# Predictions of a model fitted to DFT for known or invented materials (not simulated directly)

Q: What does ML-r2SCAN, quasi-harmonic to first order give for C5CoCr2V3 (P4/nmm)?
A: The mean linear thermal expansion coefficient at room temperature from r2SCAN is 7 ppm/°C.

Q: What does ML-DFT-r2SCAN give for AsN10Sr18 (P4mm)?
A: The average linear thermal expansion coefficient at room temperature is 12 ppm/°C.

Q: What does ML-r2SCAN, quasi-harmonic to first order give for Ir3P13Si17W (P1)?
A: The mean linear thermal expansion coefficient at room temperature from r2SCAN is 5 ppm/°C.

Q: What does ML-r2SCAN, quasi-harmonic to first order give for PdTiO4 (I41md)?
A: The mean linear thermal expansion coefficient at room temperature from r2SCAN is 5 ppm/°C.

Task: estimate the ML-DFT-r2SCAN result for AlAsO4Zn (Imma).
Answer: average linear thermal expansion coefficient at room temperature 7 ppm/°C

Q: What does ML-DFT-r2SCAN give for NiO6Ti2 (P-31m)?
A: The average linear thermal expansion coefficient at room temperature is 8 ppm/°C.

Task: estimate the ML-DFT-r2SCAN result for O6Rh3Sc (R-3).
Answer: average linear thermal expansion coefficient at room temperature 5 ppm/°C

Q: What does ML-DFT-r2SCAN give for Ni3PtSi4 (P21/m)?
A: The average linear thermal expansion coefficient at room temperature is 9 ppm/°C.

Q: What does ML-DFT-r2SCAN give for SrSb2O4 (C2/m)?
A: The average linear thermal expansion coefficient at room temperature is 15 ppm/°C.

Task: estimate the ML-r2SCAN, quasi-harmonic to first order result for Rh7C3 (P63mc).
Answer: mean linear thermal expansion coefficient at room temperature from r2SCAN 8 ppm/°C

Task: estimate the ML-DFT-r2SCAN result for Ti2Be4V6Os18C7 (P-3m1).
Answer: average linear thermal expansion coefficient at room temperature 6 ppm/°C

Q: What does ML-r2SCAN+rVV10, quasi-harmonic to first order give for In2Sb3Si4Sn2Tl (P1)?
A: The mean linear thermal expansion coefficient at room temperature from r2SCAN is 7 ppm/°C.

Q: What does ML-DFT-r2SCAN give for Hf3O8Pd (Immm)?
A: The average linear thermal expansion coefficient at room temperature is 4 ppm/°C.

Q: What does ML-r2SCAN, quasi-harmonic to first order give for InNiO (Pnma)?
A: The mean linear thermal expansion coefficient at room temperature from r2SCAN is 12 ppm/°C.

Q: What does ML-DFT-r2SCAN give for CoCu2GeSe4 (I-42m)?
A: The average linear thermal expansion coefficient at room temperature is 9 ppm/°C.

Task: estimate the ML-DFT-r2SCAN result for Be6Fe5 (Cmmm).
Answer: average linear thermal expansion coefficient at room temperature 10 ppm/°C